compound & symmetry & theory & shear modulus [GPa] \\
\hline
W$_{2}$Hf$_{2}$Ba$_{5}$O$_{15}$ & P-3m1 & ML-DFT (r2SCAN) & 75 \\